Estimates for ideal, clean interfaces

| crystal | theory | remark | work of interfacial separation [J/m²] |
|---|---|---|---|
| rhombohedral Bi (01-12) on top of wurtzite-derived Zn<sub>2</sub>PN<sub>3</sub> (100) | surrogate r2SCAN+rVV10 | this method failed a lab check: work of separation | 0.53 |
| P4/mmm NbRu(111) on P-62m Pt2Ge(10-11) | surrogate r2SCAN+rVV10 | - | 4.29 |
| cubic Mo<sub>3</sub>Ge (100) on top of tetragonal Nb<sub>21</sub>S<sub>8</sub> (100) | surrogate r2SCAN+rVV10 | - | 3.78 |
| CsCl-type TiRe (110) on top of tetragonal Hf<sub>5</sub>Te<sub>4</sub> (100) | surrogate r2SCAN+rVV10 | - | 2.16 |
| Fm-3m ScB12(100) on Fm-3m Pd(111) | surrogate r2SCAN+rVV10 | - | 4.13 |
| tetragonal TaP (001) on top of orthorhombic ScSi (111) | surrogate r2SCAN+rVV10 | - | 3.9 |
| hexagonal WC (10-10) on top of cubic CsHgF<sub>3</sub> (100) | surrogate r2SCAN+rVV10 | this method failed a lab check: work of separation | 1.28 |
| cubic TaN (100) on top of hexagonal Ti (0001) | surrogate r2SCAN+rVV10 | - | 4 |